These calculated values have been blurred a little, so none is exact

monoclinic HfO2, Ba on Hf's site next to Ca on Hf's site by approximate HSE06 (remark: the host may rearrange around Ba_Hf–Ca_Hf(-2); the host may rearrange around Ba_Hf(0)) → binding energy of the complex formed via Ba_Hf(0) + Ca_Hf(-2) → Ba_Hf–Ca_Hf(-2) 1.08 eV
bixbyite In2O3, Sn_In-W_In complex by approximate HSE06 → neutral complex dissociation energy -0.59 eV
wurtzite GaN, complex of Be substituting for Ga and a Mg atom occupying a Ga site by approximate HSE06 → binding energy (positive if they attract) (Be_Ga(-1) + Mg_Ga(-1) → Be_Ga–Mg_Ga(-2)) -0.69 eV
silicon, substitutional In on the Si site next to As at a site normally held by Si by approximate HSE06 → binding energy (Fermi level at the valence band's top) 1.08 eV
α-Al2O3 (R-3c), complex of the V_Al defect and H at an interstitial site at nearest-neighbour separation by approximate HSE06 (remark: the host may rearrange around v_Al–H_i(+2); the host may rearrange around v_Al(+1); v_Al can rearrange into a lower defect) → binding energy for v_Al(+1) + H_i(+1) → v_Al–H_i(+2) 0.99 eV
wurtzite AlN, nearest-neighbour pair of Sc at a site normally held by Al and the Si-on-Al substitution by approximate HSE06 → E_B (neutral) 0.49 eV
rutile SnO2 (P42/mnm), Ta occupying one Sn site and a single N atom replacing O on neighbouring sites by approximate HSE06 (remark: N_O–Ta_Sn(+6) may not be converged; the host may rearrange around N_O–Ta_Sn(+6); N_O(+5) can rearrange into a lower defect; N_O(+5) may not be converged; the host may rearrange around N_O(+5)) → binding energy (positive if they attract) (N_O(+5) + Ta_Sn(+1) → N_O–Ta_Sn(+6)) -1.19 eV
SiGe, ordered as zinc blende (the real alloy is random), single P atom replacing Ge and P occupying one Si site side by side by approximate HSE06 (remark: P_Ge–P_Si can rearrange into a lower defect; P_Si(+1) can rearrange into a lower defect) → fixed-charge binding energy (q = +1) 0.15 eV
fluorite CaF2, nearest-neighbor pair of La in place of one Ca atom and La replacing a Ca atom by approximate HSE06 → reaction energy gain for La_Ca(+1) + La_Ca(+1) → La_Ca–La_Ca(+2) -0.65 eV
wurtzite ZnO, S on the O sublattice as a nearest neighbour of the Ag-on-Zn substitution by approximate HSE06 → binding energy (positive if they attract) (Ag_Zn(-1) + S_O(0) → Ag_Zn–S_O(-1)) -0.17 eV
4H-SiC, complex of Si in place of one C atom and a N_i interstitial by approximate HSE06 (remark: Si_C–N_i(+3) can rearrange into a lower defect; Si_C–N_i can rearrange into a lower defect; N_i can rearrange into a lower defect) → binding energy (positive if they attract) (Si_C(+1) + N_i(+2) → Si_C–N_i(+3)) 2.79 eV
α-quartz SiO2, vacancy left by a missing Si atom and the Li interstitial on neighbouring sites by approximate HSE06 (remark: the host may rearrange around v_Si–Li_i(0)) → fixed-charge binding energy for v_Si(-1) + Li_i(+1) → v_Si–Li_i(0) 2.09 eV
zinc-blende ZnTe, Te vacancy paired with a Te vacancy by approximate HSE06 (remark: v_Te–v_Te can rearrange into a lower defect; v_Te can rearrange into a lower defect) → Fermi-level-dependent binding energy at mid-gap -0.04 eV
hexagonal La2O3 (P-3m1), nitrogen in place of one oxygen atom paired with a H_i interstitial by approximate HSE06 → complex binding energy for total charge 0 1.43 eV
cubic GaP, one H atom in an interstitial position in the first coordination shell of Te occupying one P site by approximate HSE06 → binding energy for Te_P(+1) + H_i(-1) → Te_P–H_i(0) 0.94 eV
β-Ga2O3 (C2/m), nearest-neighbour pair of one Zr atom in place of a host Ga atom and Zr substituting for Ga by approximate HSE06 → binding energy (positive if they attract) (between neutral defects) -0.27 eV
2H-WS2, Nb on W's site next to a vacancy of W by approximate HSE06 → Fermi-level-dependent binding energy at mid-gap -0.53 eV
HfZrO4 (Pc), Sc_Hf-W_Hf pair, an ordered alloy by approximate HSE06 → neutral-state association energy 2.79 eV
cuprite (Cu2O), Mg on Cu's site next to interstitial H by approximate HSE06 (remark: the host may rearrange around Mg_Cu–H_i(0); the host may rearrange around Mg_Cu(-1); the host may rearrange around H_i(-1)) → binding energy (positive if they attract) (Fermi level at the conduction band's bottom) 1.5 eV
monoclinic ZrO2, O vacancy paired with the Hf-on-Zr substitution at nearest-neighbour distance by approximate HSE06 → charge-neutral pair binding energy -0.03 eV
β-Si3N4, complex of substitutional P on the Si site and a single H interstitial at nearest-neighbour separation by approximate HSE06 → binding energy (positive if they attract) (P_Si(-1) + H_i(-1) → P_Si–H_i(-2)) 0.72 eV
sphalerite ZnSe, substitutional In on the Zn site next to the Cl-on-Se substitution by approximate HSE06 → binding energy when E_F lies at the conduction band's bottom 0.73 eV
zinc-blende GaAs, nearest-neighbor pair of substitutional zinc on the gallium sublattice and oxygen replacing an arsenic atom by approximate HSE06 → binding energy for all-neutral constituents 1.39 eV